Surrogate-model predictions (not calculations).

We ran ML-r2SCAN on the a-SiO₂/phosphorus oxide/a-HfO₂ heterostructure with an interlayer cation sheet density of 10.9×10¹⁴ cm⁻² (remark: a learned potential made the glass; this method failed a lab check; the HfO2 is largely crystalline) and found that its ΔVT is -0.478 V.
We ran ML-r2SCAN on the a-SiO₂/a-HfO₂ heterostructure with a ternary oxide interlayer of 75 cation% Cs and 25 cation% Sr (remark: a learned potential made the glass; this method failed a lab check; the HfO2 is largely crystalline) and found that its ΔVT is -2.056 V.
When amorphous SiO2/HfO2 with an oxide layer of 50% Ce and 50% Pm is calculated with ML-r2SCAN (remark: a learned potential made the glass; this method failed a lab check; the HfO2 is largely crystalline), the ΔVT is -0.506 V.
We ran ML-r2SCAN on amorphous SiO2/HfO2 with an oxide layer of 75% Zr and 25% Mg (remark: a learned potential made the glass; this method failed a lab check; the HfO2 is largely crystalline) and found that its ΔVT is -0.137 V.
We ran ML-r2SCAN on amorphous SiO2/HfO2 with an oxide layer of 50% Al and 50% Y (remark: a learned potential made the glass; this method failed a lab check; the HfO2 is largely crystalline) and found that its ΔVT is -0.171 V.
When the a-SiO₂/a-HfO₂ heterostructure with a ternary oxide interlayer of 75 cation% Ag and 25 cation% Yb is calculated with ML-r2SCAN (remark: a learned potential made the glass; this method failed a lab check; the HfO2 is largely crystalline), the ΔVT is -0.869 V.
We ran ML-r2SCAN on the a-SiO₂/a-HfO₂ heterostructure with a ternary oxide interlayer of 75 cation% Po and 25 cation% V (remark: a learned potential made the glass; this method failed a lab check; the HfO2 is largely crystalline) and found that its ΔVT is -0.856 V.
We ran ML-r2SCAN on amorphous SiO2/HfO2 with an oxide layer of 50% Ta and 50% Na (remark: a learned potential made the glass; this method failed a lab check; the HfO2 is largely crystalline) and found that its ΔVT is -0.989 V.